Approximate values from a learned model.

We ran ML-r2SCAN meta-GGA on Sc4FeIn3 [P4/mmm] and found that its plasma frequency is 3.53 eV. When RbCaF3(100) on a rhombohedral MoS2(0001) substrate is calculated with ML-r2SCAN+rVV10 with HSE06 band edges, the barrier height for holes going from RbCaF3 to MoS2 is -2.71 eV. We ran ML-r2SCAN with HSE06's shift on a-Ta0.55Al0.28Sc0.17O2.05 (remark: a learned potential made the glass; this method failed a lab check) and found that its predicted Tauc-plot optical bandgap is 4.88 eV. We ran ML-r2SCAN meta-GGA on Sr2LuPt7Sb3 [P4/nmm, no. 129] and found that its predicted energy band gap is 0.00 eV. We ran ML-r2SCAN with HSE06 band edges on a TaNi2Ga/SiGe(100) Schottky junction (remark: this method failed a lab check) and found that its n-type Schottky barrier is 0.63 eV. When F-43m CdTe(110) on F-43m ZnTe(100) is calculated with ML-r2SCAN+rVV10 with HSE06 band edges, the barrier height for holes going from CdTe to ZnTe is -0.20 eV. We ran ML-r2SCAN+rVV10 on amorphous Hf36Si34B30 oxide (remark: a learned potential made the glass) and found that its formation energy per atom (E_form) is -3.09 eV per atom. We ran ML-r2SCAN+rVV10 with HSE06 band edges on AlF3(01-12) on an InGaN2(100) [wurtzite (11-20)] substrate and found that its barrier height for holes going from AlF3 to InGaN2 is -4.94 eV. We ran ML-r2SCAN meta-GGA on Ca2Rh4Ga3In [P-4m2, no. 115] and found that its plasma frequency is 3.70 eV. We ran ML-r2SCAN+rVV10 on Ho(0001) on top of NiSi(001), lattice match 2 (remark: this method failed a lab check) and found that its ideal work of separation (W_sep) is 3.74 J/m^2. We ran ML-r2SCAN+U on MgNiSnO4 [Imma, no. 74] (300 K) and found that its lattice thermal conductivity κ_l in the absence of isotopic disorder is 28.5 W m⁻¹ K⁻¹. When In(101) in contact with antifluorite-structured Na2O(110) is calculated with ML-r2SCAN+rVV10 with HSE06 band edges, the n-type Schottky barrier is 0.44 eV. We ran ML-r2SCAN meta-GGA on GaScW3Si8N16 [P-6m2, no. 187] and found that its bulk modulus B_0 is 113 GPa. When a Zr2Pd/InAlAs2(001) Schottky junction is calculated with ML-r2SCAN meta-GGA, the energy per unit interface area is -0.22 J/m^2. We ran ML-r2SCAN+rVV10 on the (211) surface of In2Sn2O7 [Fd-3m, no. 227] and found that its ionisation energy is 6.21 eV. When the (001) surface of Ba2Na2NiO2Se2 [I4/mmm, no. 139] (from the bulk band edges) is calculated with ML-HSE06 hybrid DFT, the ionisation energy is 4.99 eV. We ran ML-r2SCAN+U on NpV2O6 [C2/m] and found that its α_V/3 at room temperature is 5.5 ppm/K. When TaReS [F-43m, no. 216] is calculated with ML-r2SCAN meta-GGA, the bulk modulus B_0 is 226 GPa. When a HfRu/Ge(110) Schottky junction is calculated with ML-r2SCAN with HSE06 band edges (remark: this method failed a lab check), the n-type Schottky barrier is 0.48 eV. When Mn2Re3PtO12 [Pc, no. 7] is calculated with ML-r2SCAN+U, the bulk modulus B_0 is 159 GPa. We ran ML-r2SCAN meta-GGA on In15AgSb4 [P4/mmm, no. 123] and found that its plasma frequency is 6.39 eV. When Mg3SiAs2Te2 [P-4m2] (temperature: 300) is calculated with ML-r2SCAN+rVV10, the isotopically pure average lattice thermal conductivity at room temperature (r2SCAN, BTE) is 11.1 W m⁻¹ K⁻¹. When La substituting for Hf (La(Hf)) in HfO2 [P2_1/c, no. 14] is calculated with an ML model of the study of a defect (r2SCAN, against HSE06's band edges) (remark: further charges may be stable), the formation energy of the defect with the Fermi level at mid-gap, under growth conditions that favour it is 1.16 eV. When Os(0001) on NaF(110) (rock salt structure) is calculated with ML-r2SCAN+rVV10 (remark: this method failed a lab check), the separation work is 0.60 J/m^2. We ran ML-RPBE on the (40-1) surface of Na2TlInO4 [C2/m, no. 12] and found that its adsorption energy of OH calculated with the RPBE functional is 1.49 eV. We ran ML-HSE06+SOC on the junction between MgxZn1−xO (x = 0.375) and AlxGa1−xN (x = 0.625) (substrate: GaN(0001)) (remark: this method failed a lab check) and found that its barrier height for holes going from Mg0.375Zn0.625O to Al0.625Ga0.375N is 0.13 eV. We ran ML-r2SCAN+rVV10 on RbBiSe2 [R-3m, no. 166] (300 K) and found that its lattice thermal conductivity κ_l in the absence of isotopic disorder is 1.42 W m⁻¹ K⁻¹. When a-Al0.69Si0.2Sr0.11O1.545 is calculated with ML-r2SCAN meta-GGA (remark: a learned potential made the glass), the predicted energy gap including band tails is 4.23 eV. When GdAu3O6 [P6_3mc, no. 186] is calculated with ML-HSE06 hybrid DFT, the ion-clamped dielectric constant is 5.13. When a TiP/BP(110) Schottky junction is calculated with ML-r2SCAN with HSE06 band edges (remark: this method failed a lab check), the n-type Schottky barrier is 1.22 eV. We ran ML-r2SCAN meta-GGA on YbMn5Ga8Ag [P-1, no. 2] and found that its rigidity modulus is 43.9 GPa. We ran an ML model of a dielectric-dependent hybrid+SOC on the junction between PbTiO3 and CaZrxTi1−xO3 (x = 0.75) (substrate: KNbO3(001)) (remark: this method failed a lab check) and found that its barrier height for holes going from PbTiO3 to CaZr0.75Ti0.25O3 is 1.45 eV.